Estimated by a model fitted to DFT

crystal & functional & remark & ideal work of separation [J/m2] \\
\hline
Sr (111)/B-terminated ScB2 (0001) interface & surrogate r2SCAN+rVV10 & this method has passed no lab check, and failed one on pairs that react & 3.15 \\
Pm-3m TmMg(100) on C2/c MgGeO3(110) & surrogate r2SCAN+rVV10 & this method failed a lab check: work of separation & 2.14 \\
HfB2 (10-11) (P6/mmm)/RuAl (100) (Pm-3m) stack & surrogate r2SCAN+rVV10 & - & 5.87 \\
Ca (110) (Fm-3m)/Ga2Se3 (010) (Cc) stack & surrogate r2SCAN+rVV10 & this method failed a lab check: work of separation & 2.19 \\
ZrH2 (101) (I4/mmm)/Ba2Bi2O5 (100) (P21/c) stack & surrogate r2SCAN+rVV10 & this method failed a lab check: work of separation & 1.04 \\
Sr3P2O8 (0001) (R-3m)/Mg3Sb2 (10-11) (P-3m1) stack & surrogate r2SCAN+rVV10 & - & 0.7 \\
Ti2N (210) (P42/mnm)/Ta2N (0001) (P-31m) stack & surrogate r2SCAN+rVV10 & - & 5.14 \\
Be (0001)/Ni2B (101) interface & surrogate r2SCAN+rVV10 & this method has passed no lab check, and failed one on pairs that react & 4.23 \\
C2/m NbTe2(10-1) on Fm-3m Cu(100) & surrogate r2SCAN+rVV10 & - & 1.2 \\
Ba2BiSbO6 (11-20) (R-3)/CsF (100) (Fm-3m) stack & surrogate r2SCAN+rVV10 & - & 0.39 \\
IrO2 (110) (P42/mnm)/PtSe2 (0001) (P-3m1) stack & surrogate r2SCAN+rVV10 & - & 0.82 \\
BeSiN2 (100) (Pna21)/BaSiO3 (001) (P212121) stack & surrogate r2SCAN+rVV10 & - & 2.58 \\
I41md TaAs(103) on Fm-3m Al(100) & surrogate r2SCAN+rVV10 & - & 1.7 \\
B13C2 (01-12) (R-3m)/YCo5 (10-10) (P6/mmm) stack & surrogate r2SCAN+rVV10 & - & 4.88 \\
SrSn2As2 (0001) (R-3m)/InP (111)A (F-43m) stack & surrogate r2SCAN+rVV10 & this method failed a lab check: work of separation & 0.87 \\
Nb (110)/Ti-terminated CaTiO3 (010) interface & surrogate r2SCAN+rVV10 & this method failed a lab check: a work of adhesion's change between two substrates & 2.52 \\